Approximate values: calculated results with some random noise added.

Modelling the F–vacancy pair moving on the O sublattice in corundum alumina (triply positive) (remark: The guest and the vacancy have formal charges of one sign, so they may repel, and be kept together only by the definition) with approximate r²SCAN, one finds that the migration barrier (in all three dimensions) is 1.3 eV.
If approximate r²SCAN+rVV10 with HSE06 band edges is used for orthorhombic CoAsS(010) covered by orthorhombic FeP2(101), the resulting conduction offset (film less substrate) is 0.5 eV.
This section concerns As in place of Ge or Si at the interface of Si0.75Ge0.25 on Si(110) (0.6×10¹⁴ per cm²) (remark: the alloy is an ordered stand-in), whose segregation energy (from the interior of Si) in approximate r²SCAN is about -0.05 eV.
Approximate r²SCAN puts the partition energy (inside Ge less inside Si) for Ge on (111) Si with Al substitution for either Ge or Si at the interface (1.95×10¹⁴ per cm²) at about -0.81 eV.
Checked the approximate HSE06+SOC electron barrier from the first layer into the second for the In0.5Al0.375Ga0.125As0.4375Sb0.5625/InAs heterojunction, strained to GaSb (001) and got about -0.8 eV.
Using approximate HSE06+SOC, we find that the segregation energy from the bulk for Ga for Si in the film (site 1, with 4 Si as neighbours) at a contact of amorphous Ti0.33Si0.67 on Si, sample 4 is -1.32 eV.
System: Ge in the Rh matrix (T = 850 K); functional: approximate r²SCAN; segregation energy at the deepest site: -0.85 eV.
Our approximate HSE06 estimate of the migration barrier (along [0 0 1]) for Pt interstitial migration in α-quartz germanium dioxide (doubly positive) is 1.0 eV.
We consider the H-vacancy pair (H_i–V_Hf) in zircon-type hafnium silicate, for which the approximate HSE06 metastable transition level below conduction band (0/-1) is 6.38 eV.
For the binding energy (positive if they attract) (N_O(+4) + Y_Zr(-1) → N_O–Y_Zr(+3)) of the Y-N pair (Y_Zr–N_O) in ordered Hf0.5Zr0.5O2 (Pc, an ordered alloy), approximate HSE06 yields 1.18 eV.
The approximate HSE06+SOC result for the hole barrier from the first layer into the second of the InP0.625As0.375/Al0.125In0.875As heterojunction, strained to GaSb (110) is about -0.38 eV.
The approximate r²SCAN number for the segregation energy at the deepest site of In in the Co matrix (T = 800 K) is about -1.21 eV.
Approximate r²SCAN (Ansatz, on a learned potential's structure, mesh ang: 32) puts the segregation energy per defect for a Σ13(510) grain boundary in Mo with its roomy atom taken out and its tight atom taken out at about -3.3 eV.
The migration barrier (within the (0 0 1) plane) for Sn migration by the interstitial mechanism in La2O3 (P-3m1, hexagonal, charge +4), according to approximate r²SCAN, is about 2.21 eV.
The approximate r²SCAN functional places the partition energy (inside Al0.5Ga0.5As less inside GaAs) for Mn_Al or Mn_Ga at the Al0.5Ga0.5As/GaAs(001) interface (1.56×10¹⁴ per cm²) at 0.16 eV.
Modelling As interstitial migration in polar orthorhombic hafnium oxide (singly negative) with approximate r²SCAN, one finds that the upper bound on the migration barrier (in all three dimensions) is 2.21 eV.
For the transition level below conduction band (+1/0) of the Si-O pair (Si_B–O_N) in hexagonal boron nitride, approximate HSE06 yields about 3.0 eV.
Approximate HSE06 predicts the transition level above valence band (+2/0) for the Si-Si pair (Si_La–Si_La) in A-lanthanum oxide to be 4.51 eV.
